Learned estimates of DFT results for possibly hypothetical materials (not simulated directly)

Task: estimate the ML-r2SCAN meta-GGA result for Zn2AgZr3 (space group P4/mmm).
Answer: energy width ΔE of the hyperbolic window 0.000 eV

Task: estimate the ML-r2SCAN meta-GGA result for Hf8ScTa7Mn14 (space group Cm).
Answer: energy width ΔE of the hyperbolic window 0.000 eV

Q: What does ML-r2SCAN meta-GGA give for Au3Ga6CaSr (space group P-3)?
A: The energy width ΔE of the hyperbolic window is 0.000 eV.

Task: estimate the ML-r2SCAN meta-GGA result for Cu5Al2Mg5Ca (space group P4/mmm).
Answer: energy width ΔE of the hyperbolic window 0.000 eV

Q: What does ML-r2SCAN meta-GGA give for ZnCu2Sc8 (space group C2/m)?
A: The energy width ΔE of the hyperbolic window is 0.000 eV.

Task: estimate the ML-r²SCAN+rVV10 result for Nb2CAlSe (space group P3m1).
Answer: energy width ΔE of the hyperbolic window 0.061 eV

Task: estimate the ML-r2SCAN meta-GGA result for Sc4InSi3Ni4 (space group Pnma).
Answer: energy width ΔE of the hyperbolic window 0.000 eV

Task: estimate the ML-r2SCAN meta-GGA result for Sr2PtV3Ga4 (space group P-4m2).
Answer: energy width ΔE of the hyperbolic window 0.000 eV

Task: estimate the ML-r2SCAN meta-GGA result for Sn2Au5Cu4 (space group C2/m).
Answer: energy width ΔE of the hyperbolic window 0.000 eV

Task: estimate the ML-r2SCAN meta-GGA result for Pd8Ca (space group I4/mmm).
Answer: energy width ΔE of the hyperbolic window 0.000 eV

Q: What does ML-r2SCAN meta-GGA give for ReTaSi4 (space group P4/mmm)?
A: The energy width ΔE of the hyperbolic window is 0.000 eV.

Q: What does ML-r²SCAN+rVV10 give for Cu5In5Y12B2 (space group Cmmm)?
A: The energy width ΔE of the hyperbolic window is 0.000 eV.